ML-r2SCAN+U gives Bi2RuPd3O8 in P-1 an elastic modulus c13 of 67 GPa.

ML-r2SCAN+rVV10 predicts that Bi3YS6 in P21/m has an elastic modulus c13 of 35 GPa.

ML-r2SCAN gives Ti6V2O in C2/m an elastic modulus c13 of 88 GPa.

ML-r2SCAN+U predicts that BaLa2Cr2O7 in I-4m2 has an elastic modulus c13 of 106 GPa.

ML-r2SCAN gives Sr4Mg8Ga9Cu2Pd2 in P3m1 an elastic modulus c13 of 32 GPa.

ML-r2SCAN+U gives Ca4Y2Sb2O11 in P21/m an elastic modulus c13 of 78 GPa.

ML-r2SCAN predicts that Th2Cu3Si3Pd12 in C2/c has an elastic modulus c13 of 124 GPa.

ML-r2SCAN predicts that Hf9Zr10Ti5Zn12 in P4/mmm has an elastic modulus c13 of 92 GPa.